Output of a DFT surrogate (not first-principles results).

According to ML-GGA-PBEsol, Bi₃Ni₅ in Fm-3m, No. 225 has an electron-phonon resistivity at 300 K of 34 μΩ·cm.

At the ML-r²SCAN level, HfN₃Zr₃ in Pm-3m, No. 221 shows an electron-phonon resistivity at 300 K of 33 μΩ·cm.

At the ML-r²SCAN level, Nb5Ge4 in P63/mcm shows an electron-phonon resistivity at 300 K of 95 μΩ·cm.

According to ML-r²SCAN, O₄Sb₄Sc₁₁Se₃ in Amm2, No. 38 has an electron-phonon resistivity at 300 K of 87 μΩ·cm.